Estimated by a model fitted to DFT

Task: estimate the ML-r2SCAN+rVV10 result for Al3Sc(111) on Ti2N(110) (anti-rutile structure) (remark: this method has passed no lab check, and failed one on pairs that react).
Answer: interfacial work of separation 3 J m-2

Q: What does ML-r2SCAN+rVV10 give for Fm-3m Al(100) on Pmc21 InGaN2(010) [wurtzite (10-10)] (remark: this method failed a lab check: work of separation)?
A: The interfacial work of separation is 2.3 J m-2.

Task: estimate the ML-r2SCAN+rVV10 result for Cmcm BaPdS2(110) on I-42d CuGaSe2(101).
Answer: interfacial work of separation 0.6 J m-2

Task: estimate the ML-r2SCAN+rVV10 result for I4/mcm Nb5Si3(100) on Fm-3m HfB12(100).
Answer: interfacial work of separation 5 J m-2

Q: What does ML-r2SCAN+rVV10 give for a Pnma MoGe$_2$(100)/I4$_1$/amd Sn(101) junction?
A: The interfacial work of separation is 2 J m-2.

Q: What does ML-r2SCAN+rVV10 give for Y(0001) on MgCO3(10−14) (calcite structure) (remark: this method failed a lab check: a work of adhesion's change between two substrates)?
A: The interfacial work of separation is 0.8 J m-2.

Q: What does ML-r2SCAN+rVV10 give for a P6$_3$/mmc Ta$_2$GaC(0001)/Fm$\bar{3}$m Co$_2$MnSi(111) junction?
A: The interfacial work of separation is 5 J m-2.

Q: What does ML-r2SCAN+rVV10 give for R-3m Ba3As2O8(0001) on P4/nmm NdOBr(001)?
A: The interfacial work of separation is 0.2 J m-2.